Estimates for ideal, clean interfaces

Formula & Method & Work of separation [J/m2] \\
\hline
V$_3$S(100) [I$\bar{4}$2m]/Pd$_7$Se$_4$(110) [P2$_1$2$_1$2] interface & ML-predicted r²SCAN+rVV10 & 3.15 \\